Surrogate-model predictions

Al2O3 in R-3c, Al-site P with an adjacent Al vacancy carrying total charge -1, corundum
functional: ML-HSE06
activation energy for migration: 2.7 eV

rhombohedral YOF, diffusing Zr interstitials, q = +4
functional: ML-HSE06
migration barrier: 2.12 eV

diamond, Ba interstitial carrying total charge +2
functional: ML-estimated r2SCAN
activation energy for migration: 2.97 eV

zinc-blende CdTe, +3 state of W in interstitial configuration
functional: ML-estimated r2SCAN
migration barrier: 1.28 eV

BN in F-43m, interstitial Pt diffusion, zinc-blende, charge 0
functional: ML-estimated r2SCAN
diffusion barrier: 1.28 eV

SiC in F-43m, W migration by the interstitial mechanism, 3C, charge +2
functional: ML-r2SCAN
migration energy: 2.16 eV

AlN in P63mc, C migration by the interstitial mechanism, wurtzite, charge +4
functional: surrogate r2SCAN
migration enthalpy: 1.92 eV

ZnSe, Sn_int in charge state +1, zinc-blende
functional: ML-r2SCAN
activation energy for migration: 0.85 eV